Approximate values from a learned model for known or invented materials.

Calculations on SrCuScSe3 [P21/m] with ML-r2SCAN with spin–orbit coupling yield a valence-band spin-splitting coefficient α of 0.0000 eV Å.

Calculations on I4/mcm TiSb2(112) on P63/mmc La(0001) with ML-r2SCAN+rVV10 yield a contact potential V<sub>c</sub> of 1.19 eV.